Surrogate-model predictions.

According to ML-r2SCAN+rVV10 with HSE06 band edges, CuAu(101) on BaWO4(001) (scheelite structure) has an n-type SBH of 2.4 eV.

According to ML-r2SCAN+rVV10 with HSE06 band edges, the interface between Ag(001) and SrMoO<sub>4</sub>(001) has an n-type SBH of 0.8 eV.